Estimates, from a fitted model

For each compound: ML-estimated Debye temperature [kelvin]; ML-estimated volume per atom [Å³]; ML-estimated heat conductivity [W/(m K)]; ML-estimated tensile modulus [GPa]; ML-estimated linear thermal expansion coefficient [10⁻⁶/K]
Cu₂.₄Ag₀.₆SbSe₄ = 220 23.3 1.26 54 9.3
IrPbAu = 172 19.26 11.8 108 11.3
PdY₂N₃ = 458 13.44 9.2 231 8.4
Se0.94S0.06 = 151 27.5 1.05 24.4 31.6
Ir₂AlTa = 311 14.86 20.9 310 8.0
Eu₂FeIn = 169 28.1 4.29 47.1 21.6
Tl₂PrO₃ = 193 18.67 1.28 57 15.3
Ba₀.₀₄Sr₀.₉₆Se = 256 30.6 5.4 70 14.9
LuPt4Co = 259 16.23 19.9 221 10.3
BaTaNb = 149 27.2 10.0 52 10.6
LaAsSe (Pnma) = 281 25.2 1.91 98 13.2
SrGeP = 301 25.1 9.3 80 13.2
Fe0.8Cr0.2 = 466 11.89 19.9 227 10.8
Tm₂Ge₂Fe = 305 19.38 1.87 143 12.3
Ni₁₀Sb₃ (P6₃/m) = 321 12.73 27.7 161 15.0
CuSr₂As₂O₈ = 346 15.08 2.76 77 9.7
Na₂LiAs = 338 21.8 2.38 45.0 29.3
Cd₃Si₆Ga₂O₁₈ = 518 11.96 3.65 151 4.4
RhLuN₂ = 434 11.51 19.0 294 7.2
Ti₃Pt₀.₃Au₀.₇ = 341 16.45 11.4 188 11.0
Mg0.686Zn0.014Al0.15Li0.15B2 (P6/mmm) = 988 9.49 69 263 7.5
Nb6Cr23 = 489 13.26 30.7 239 6.9
Ta5S8 = 301 17.64 4.36 155 10.2
Tc₇V₃ = 383 14.15 14.2 258 8.4
Ca₄Sb₃ = 234 30.3 1.21 54 17.6
Se₀.₉₈Zr₀.₀₂ = 151 27.7 1.16 24.3 30.8
Fe₀.₃₂Cu₀.₆₈ = 350 12.07 86 134 15.7
C2Ni = 635 8.27 37.1 256 9.3
Au₀.₃₂Pt₀.₆₈Te₂ (P3̄m1) = 192 25.2 4.60 74 12.7
NaCAs₂O₇ = 366 12.68 2.36 63 17.1
W₀.₉Te₀.₁O₃ = 388 13.46 6.2 180 6.5
VTb₄S₈ = 292 21.0 0.99 92 12.3